Within ML-r2SCAN, quasi-harmonic to first order, Re5Fe5Ga2Al3Si10 [#107] is found to have a mean linear thermal expansion at 300 K by r2SCAN of 7.1 10⁻⁶/K.
Within ML-r2SCAN+rVV10 with HSE06 band edges, P-4m2 InGaP2(100) [zincblende (110)] on Fm-3m NaI(100) is found to have a valence offset (film less substrate) of 1.25 eV.